ML-r2SCAN predicts that Bi6Mo2O15 (Ccc2) has an ε(0) of 29. ML-r2SCAN and r2SCAN+rVV10 gives AcAgBaSe3 (P21/m) an ε(0) of 13. ML-HSE06 predicts that Li2AlGaO4 (R-3) has an ε(0) of 6.2. ML-r2SCAN predicts that CaSnO3 (Pca21) has an ε(0) of 14. ML-r2SCAN gives Zn3CaO4 (Pmn21) an ε(0) of 9. ML-r2SCAN predicts that Ba3Ca2O5 (P-3m1) has an ε(0) of 31. ML-r2SCAN+rVV10 gives CrBiTe3 (R3m) an ε(0) of 36. ML-r2SCAN gives LiRbO (Pnma) an ε(0) of 10. ML-r2SCAN and HSE06 gives MnGe2O6 (Pbcn) an ε(0) of 15. ML-r2SCAN and HSE06 predicts that NiHf4Na2CO8 (Immm) has an ε(0) of 19. ML-r2SCAN and r2SCAN+rVV10 gives CrPSe2S2 (C2/m) an ε(0) of 9. ML-r2SCAN and r2SCAN+rVV10 predicts that VAgCs2Se4 (Fddd) has an ε(0) of 7. ML-r2SCAN gives SrSn2O5(SeO3)2 (Cmc21) an ε(0) of 9. ML-r2SCAN+U and HSE06 predicts that Mg2TcO4 (P4122) has an ε(0) of 9. ML-r2SCAN and r2SCAN+rVV10 gives SrY2HfTl4Te8 (C2) an ε(0) of 25. ML-r2SCAN gives SrB2S4 (P21/c) an ε(0) of 10. ML-r2SCAN+U and HSE06 gives VYLiO4 (C2) an ε(0) of 16. ML-HSE06 gives Ba2Ti2Cl7O2F (Cc) an ε(0) of 13. ML-r2SCAN and PBEsol+U gives CaAg2GeF8 (P2/m) an ε(0) of 7. ML-r2SCAN gives Pa2CaSe6 (C2/m) an ε(0) of 16. ML-r2SCAN predicts that Y3O7V (P31m) has an ε(0) of 14. ML-r2SCAN and r2SCAN+rVV10 gives Cu3LuS3 (R-3) an ε(0) of 15. ML-r2SCAN+rVV10 and HSE06 predicts that NbLaF7 (C2/m) has an ε(0) of 9. ML-r2SCAN gives TiSr3O5 (P4/mmm) an ε(0) of 38. ML-r2SCAN+U, with HSE06's ε∞ predicts that TiHf2O6 (C2/m) has an ε(0) of 28. ML-r2SCAN+U, with HSE06's ε∞ predicts that SrZnFe(PO4)2 (P-1) has an ε(0) of 9. ML-r2SCAN gives BaPO3F (P21/c) an ε(0) of 8. ML-r2SCAN and r2SCAN+rVV10 predicts that GaGePSe (P3m1) has an ε(0) of 10. ML-r2SCAN+U, with HSE06's ε∞ predicts that KBaYMo3O12 (Cc) has an ε(0) of 10. ML-r2SCANh predicts that C14H10N4O3 (P-1) has an ε(0) of 4.3. ML-r2SCAN and r2SCAN+rVV10 gives KCd2GaSe4 (I-42m) an ε(0) of 10. ML-r2SCAN and r2SCAN+rVV10 predicts that YSbSe3 (P21/m) has an ε(0) of 19.